Estimates, from a fitted model

# ML-estimated highest optical mode frequency [cm^-1]; ML-estimated heat of formation [eV/atom]; ML-estimated heat conductivity [W/m·K]; ML-estimated volume per atom [Å^3]; ML-estimated melting point [K]
Ba3ZnSi2 | 264 -0.44 1.04 32.3 1222
Ba₂CdC₄O₁₀ | 1539 -2.0 1.51 13.26 1115
KMnClO₃F | 945 -1.7 1.41 16.77 711
Ni₂As₀.₇₃P₁.₂₇O₇ | 1147 -1.9 3.99 10.81 1525
NaMgCO₃F | 1555 -2.5 2.92 10.97 1264
COBr | 1926 -0.46 2.40 20.0 344
Cs₂KCoC₆N₆ | 2150 -0.21 1.42 21.1 662
SCl₆ (sulfur hexachloride) [Pnma] | 663 -0.30 1.13 26.9 233
ZnCo₅P₈O₂₂ | 1183 -2.1 3.55 11.83 1222
ErTl₂PS₅ | 564 -1.0 0.62 25.0 1091
Ta₀.₆Os₀.₄O₄ | 1066 -1.6 3.44 15.83 736
ErGaO₃ | 694 -3.1 7.0 11.82 2126
BaMg(MoO4)2 | 946 -2.6 2.79 15.26 1490
KCo₀.₁₅Cu₀.₈₅C₂ | 1958 0.19 3.71 22.4 969
CdTe₂I | 170 -0.33 0.65 34.8 801
Sr₁₁C₂N₁₀ | 1712 -0.8 2.13 19.53 1353
CdKSb [P4/nmm] | 153 -0.46 1.57 31.6 1036
ErSCl | 317 -2.5 3.15 26.2 1560
Ba4CN4 | 1727 -0.8 1.37 22.0 1169
Sr₂SnTe₄ | 194 -1.1 0.69 36.0 1219
H₅As₃Se₁₀ [P1̄] | 1409 -0.05 1.34 22.0 435
K₅SiP₃ [P2₁/c] | 529 -0.60 1.25 29.1 1041
VGaMoO7 | 1034 -2.1 2.51 14.24 1100
B₂RuCl₂O₄ | 1454 -1.7 5.4 15.10 811